The following values are all machine-learning estimates of the named functional's results, rather than calculations or measurements. Some random noise has been added.

Within the surrogate hybrid DFT (HSE06) approximation, the pairing energy (positive if bound) for neutral defects for In_Ge–Cr_Si in zinc-blende SiGe (an ordered alloy) takes the value about 0.5 eV.
Result for a defect pair of niobium incorporated on the germanium sublattice and aluminum incorporated on the silicon sublattice in zinc-blende SiGe (atomically ordered alloy), surrogate hybrid DFT (HSE06) level, binding energy (neutral pair from neutral constituents, > 0 is attractive): 1.1 eV.
In surrogate hybrid DFT (HSE06), the interstitial trapping energy (energy before capture minus energy after, neutral charge states throughout) associated with the tungsten interstitial attached to the vacancy-centred GaV cluster in α-Ge is about 3.1 eV.
If surrogate hybrid DFT (HSE06) is used for the complex formed when the tantalum interstitial joins a complex of one vacancy and three Te on adjoining lattice sites in diamond cubic Si (Fd-3m) (remark: all defects neutral), the resulting interstitial trapping energy is about 1.3 eV.
For the interstitial trapping energy of a complex of one vacancy and one Te on adjoining lattice sites in diamond cubic silicon (No. 227) after capturing an interstitial zinc atom (remark: all defects neutral), surrogate hybrid DFT (HSE06) yields about 4.8 eV.
Within the surrogate hybrid DFT (HSE06) approximation, the association energy (> 0 is attractive) for neutral defects for substitutional arsenic next to substitutional zinc in Si-I takes the value 2.2 eV.
In surrogate hybrid DFT (HSE06), the incremental binding energy (separate cluster and interstitial minus the combined complex, all neutral) associated with an extra scandium atom between lattice sites added to a vacant site bordered by one Te in substitutional positions in diamond cubic Si (Fd-3m, #227) is 2.56 eV.
The sequential binding energy (energy with which the preformed neutral cluster holds one further neutral interstitial) that surrogate hybrid DFT (HSE06) assigns to diamond-cubic Ge containing the gold interstitial attached to a monovacancy with three Zn substituted in its first shell is 4.3 eV.
The surrogate hybrid DFT (HSE06) complex binding energy for neutral defects (energy released on pairing) for a vacancy of Ge next to S on Si's site in zinc-blende SiGe (F-43m, an ordered alloy) is about 2.62 eV.
